Predictions of a model fitted to DFT for known or invented materials (not simulated directly).

[ML-r²SCAN with HSE06's shift] a-ZrO₂-Al₂O₃-HfO₂ (molar ratio 87.4:5.3:7.4) (remark: a learned potential made the glass; this method failed a lab check): predicted Tauc gap energy ET = 5.13 eV
[ML-r²SCAN with HSE06's shift] a-As₈₅In₁₅ (remark: a learned potential made the glass; this method failed a lab check): predicted Tauc gap energy ET = 0.78 eV
[ML-r²SCAN with HSE06's shift] amorphous SiO₂-doped TiO₂ (24 mol% SiO₂) (remark: a learned potential made the glass; this method failed a lab check): predicted Tauc gap energy ET = 4.19 eV
[ML-r²SCAN with HSE06's shift] a-Ta₂O₅-HfO₂-BaO (molar ratio 29:36.1:34.8) (remark: a learned potential made the glass; this method failed a lab check): predicted Tauc gap energy ET = 5.10 eV
[ML-r²SCAN with HSE06's shift] a-Ge₈₉P₁₁ (remark: a learned potential made the glass; this method failed a lab check): predicted Tauc gap energy ET = 0.48 eV
[ML-r²SCAN with HSE06's shift] a-SiO₂-CaO-B₂O₃ (molar ratio 55.6:37.4:7) (remark: a learned potential made the glass; this method failed a lab check): predicted Tauc gap energy ET = 6.61 eV
[ML-r²SCAN with HSE06's shift] amorphous Si7Te93 (remark: a learned potential made the glass; this method failed a lab check): predicted Tauc gap energy ET = 0.56 eV
[ML-r²SCAN with HSE06's shift] amorphous Si56Y44 oxynitride with 34% N (remark: a learned potential made the glass; this method failed a lab check): predicted Tauc gap energy ET = 4.64 eV
[ML-r²SCAN with HSE06's shift] amorphous Si57Co43 oxynitride with 35% N (remark: a learned potential made the glass; this method failed a lab check): predicted Tauc gap energy ET = 3.87 eV
[ML-r²SCAN with HSE06's shift] amorphous Hf61S25Ti14 (remark: a learned potential made the glass; this method failed a lab check): predicted Tauc gap energy ET = 2.94 eV
[ML-r²SCAN with HSE06's shift] a-B₂O₃-Ta₂O₅ (molar ratio 93:7) (remark: a learned potential made the glass; this method failed a lab check): predicted Tauc gap energy ET = 6.08 eV
[ML-r²SCAN with HSE06's shift] a-Te₉₂Si₈ (remark: a learned potential made the glass; this method failed a lab check): predicted Tauc gap energy ET = 0.57 eV
[ML-r²SCAN with HSE06's shift] a-As₆₃Sn₂₉Ge₈ (remark: a learned potential made the glass; this method failed a lab check): predicted Tauc gap energy ET = 0.47 eV
[ML-r²SCAN with HSE06's shift] amorphous Al₂O₃-doped La₂O₃ (22 mol% Al₂O₃) (remark: a learned potential made the glass; this method failed a lab check): predicted Tauc gap energy ET = 5.15 eV
[ML-r²SCAN with HSE06's shift] a-Zr₀.₅₁La₀.₃₂Sc₀.₁₇O₁.₃N₀.₃ (remark: a learned potential made the glass; this method failed a lab check): predicted Tauc gap energy ET = 3.64 eV
[ML-r²SCAN with HSE06's shift] a-As₄₂Te₃₆Sb₁₇S₅ (remark: a learned potential made the glass; this method failed a lab check): predicted Tauc gap energy ET = 0.66 eV
[ML-r²SCAN with HSE06's shift] amorphous Ge14Si47S39 (remark: a learned potential made the glass; this method failed a lab check): predicted Tauc gap energy ET = 1.55 eV
[ML-r²SCAN with HSE06's shift] a-Ta₂O₅-TeO₂-ZrO₂ (molar ratio 33.3:50.7:16) (remark: a learned potential made the glass; this method failed a lab check): predicted Tauc gap energy ET = 4.09 eV
[ML-r²SCAN with HSE06's shift] a-Se₆₈Ge₂₃S₉ (remark: a learned potential made the glass; this method failed a lab check): predicted Tauc gap energy ET = 1.82 eV
[ML-r²SCAN with HSE06's shift] amorphous Si54Ba30Hf16 oxide (remark: a learned potential made the glass; this method failed a lab check): predicted Tauc gap energy ET = 6.16 eV
[ML-r²SCAN with HSE06's shift] a-La₂O₃-CaO (molar ratio 48.1:51.9) (remark: a learned potential made the glass; this method failed a lab check): predicted Tauc gap energy ET = 4.68 eV
[ML-r²SCAN with HSE06's shift] amorphous Sb50Se32S18 (remark: a learned potential made the glass; this method failed a lab check): predicted Tauc gap energy ET = 0.96 eV
[ML-r²SCAN with HSE06's shift] a-Nb₇₈S₁₈La₄ (remark: a learned potential made the glass; this method failed a lab check): predicted Tauc gap energy ET = 2.88 eV
[ML-r²SCAN with HSE06's shift] a-TaO₁.₂₅N₀.₈₃ (remark: a learned potential made the glass; this method failed a lab check): predicted Tauc gap energy ET = 3.29 eV